Surrogate-model predictions

{"compound": "SrTa2O6 (100) with a trigonal Si3N4 (10-10) overlayer", "method": "ML-estimated r2SCAN+rVV10", "work of separation per unit area [J/m²]": 2.59}
{"compound": "AuSn (10-11) with a Cr3Si (100) overlayer", "method": "ML-estimated r2SCAN+rVV10", "work of separation per unit area [J/m²]": 2.9}
{"compound": "P63/mmc Pr(0001) on Pm-3m Sc3InN(100)", "method": "ML-estimated r2SCAN+rVV10", "work of separation per unit area [J/m²]": 1.98}
{"compound": "Hf5Ge3 (10-11) with a Zr2InN (10-10) overlayer", "method": "ML-estimated r2SCAN+rVV10", "work of separation per unit area [J/m²]": 1.87}
{"compound": "YCu5 (10-10) with a NbIr3 (100) overlayer", "method": "ML-estimated r2SCAN+rVV10", "work of separation per unit area [J/m²]": 4.35}
{"compound": "Pm-3m ZrRh3(100) on P4/mmm TaRu(101)", "method": "ML-estimated r2SCAN+rVV10", "work of separation per unit area [J/m²]": 5.09}
{"compound": "cubic ZnS (100) with a Re (0001) overlayer", "method": "ML-estimated r2SCAN+rVV10", "remark": "this method failed a lab check: work of separation", "work of separation per unit area [J/m²]": 2.55}
{"compound": "NbSe2 (0001) with a cubic TaN (100) overlayer", "method": "ML-estimated r2SCAN+rVV10", "work of separation per unit area [J/m²]": 1.85}